# Properties predicted by machine learning for real and hypothetical materials (not simulated directly)

Compound; Symmetry; Method; Hole effective mass mp* [mₑ]
BeSnF4; No. 11; ML-r2SCAN+rVV10; 2.5
CuNb2F14; C2; ML-r2SCAN+rVV10; 19
Cs2Rb2PtO4; C2/m; ML-DFT-r2SCAN; 13
Si13H10Na3As2NO5; No. 2; ML-r2SCAN+rVV10; 2.7